Machine-learning estimates, not calculations

{"compound": "aluminium nitride", "system": "Cd–Ge defect pair (CdAl–GeAl)", "method": "surrogate HSE06", "remark": "shallow levels aren't counted", "transition level (2-/0) above Ev [eV]": 5.16}
{"compound": "hexagonal lanthanum sesquioxide", "space_group": "P-3m1", "system": "C–Ta defect pair (CLa–TaLa)", "method": "surrogate HSE06", "remark": "shallow levels aren't counted", "transition level (5-/4-) above Ev [eV]": 4.7}
{"compound": "alpha-aluminum(III) oxide", "space_group": "R-3c", "system": "Cu–F defect pair (Cu_i–F_i)", "method": "ML-estimated HSE06", "remark": "shallow levels aren't counted", "double donor level (1+/2+) above Ev [eV]": 1.35}
{"compound": "4H-carborundum", "space_group": "P63mc", "system": "B–N defect pair (B_Si–N_i)", "method": "surrogate HSE06", "remark": "shallow levels aren't counted", "donor level (0/1+) above Ev [eV]": 0.85}
{"compound": "β-Ga2O3", "space_group": "C2/m", "system": "C on Ga's site next to Cl on O's site", "method": "estimated HSE06", "remark": "shallow levels aren't counted", "triple donor level (2+/3+) above Ev [eV]": 0.09}
{"compound": "monoclinic HfO2", "space_group": "P21/c", "system": "Mo on Hf's site next to S on O's site", "method": "ML-estimated HSE06", "remark": "shallow levels aren't counted", "transition level (4-/3-) above Ev [eV]": 5.64}
{"compound": "BN", "space_group": "F-43m", "system": "C on N's site next to interstitial Fe", "method": "ML-estimated HSE06", "remark": "shallow levels aren't counted", "donor level (0/1+) above Ev [eV]": 2.78}
{"compound": "β-trisilicon tetranitride", "system": "Ta–Ta defect pair (TaSi–TaSi)", "method": "estimated HSE06", "remark": "shallow levels aren't counted", "donor level (0/1+) above Ev [eV]": 3.3}
{"compound": "monoclinic zirconium(IV) oxide", "space_group": "P21/c", "system": "Cl–Nb defect pair (ClO–NbZr)", "method": "ML-HSE06", "remark": "shallow levels aren't counted", "double donor level (1+/2+) above Ev [eV]": 3.41}
{"compound": "zinc-blende InP", "space_group": "F-43m", "system": "Be on In's site next to interstitial C", "method": "ML-HSE06", "remark": "shallow levels aren't counted", "acceptor level (1-/0) above Ev [eV]": 1.16}
{"compound": "zinc-blende SiGe", "space_group": "F-43m", "system": "Pd–C defect pair (Pd_Si–C_i), ordered alloy", "method": "ML-HSE06", "remark": "shallow levels aren't counted", "acceptor level (1-/0) above Ev [eV]": 0.54}
{"compound": "rutile GeO2", "space_group": "P42/mnm", "system": "Al on Ge's site next to Na on Ge's site", "method": "ML-predicted HSE06", "remark": "shallow levels aren't counted", "donor level (0/1+) above Ev [eV]": 0.46}
{"compound": "low quartz (silicon(IV) oxide)", "system": "C–C defect pair (C_Si–C_i)", "method": "estimated HSE06", "remark": "shallow levels aren't counted", "acceptor level (1-/0) above Ev [eV]": 5.92}
{"compound": "ZnTe", "space_group": "F-43m", "system": "Ag on Zn's site next to Ta on Zn's site", "method": "estimated HSE06", "remark": "shallow levels aren't counted", "double acceptor level (2-/1-) above Ev [eV]": 2.21}
{"compound": "diamond cubic Si", "space_group": "Fd-3m", "system": "Pt on Si's site next to interstitial Co", "method": "ML-estimated HSE06", "remark": "shallow levels aren't counted", "donor level (0/1+) above Ev [eV]": 0.48}
{"compound": "cadmium(II) telluride", "system": "vacancy–Fe defect pair (V_Te–Fe_i)", "method": "ML-estimated HSE06", "remark": "shallow levels aren't counted", "donor level (0/1+) above Ev [eV]": 1.08}
{"compound": "sinoite (disilicon dinitride oxide)", "system": "Ca–Na defect pair (CaSi–NaSi)", "method": "ML-predicted HSE06", "remark": "shallow levels aren't counted", "transition level (4-/3-) above Ev [eV]": 3.66}
{"compound": "bixbyite diindium trioxide", "space_group": "Ia-3", "system": "Ca–Zr defect pair (CaIn–ZrIn)", "method": "ML-estimated HSE06", "remark": "shallow levels aren't counted", "donor level (0/1+) above Ev [eV]": 0.32}
{"compound": "rutile tin(IV) oxide", "system": "K–Te defect pair (KSn–TeO)", "method": "ML-HSE06", "remark": "shallow levels aren't counted", "transition level (3-/1-) above Ev [eV]": 2.54}
{"compound": "cubic diamond (carbon)", "system": "Al–Cl defect pair (AlC–ClC)", "method": "ML-estimated HSE06", "remark": "shallow levels aren't counted", "double donor level (1+/2+) above Ev [eV]": 1.98}
{"compound": "rhombohedral lanthanum aluminium oxide", "space_group": "R-3c", "system": "Ca–Mo defect pair (CaLa–MoAl)", "method": "surrogate HSE06", "remark": "shallow levels aren't counted", "double donor level (1+/2+) above Ev [eV]": 2.48}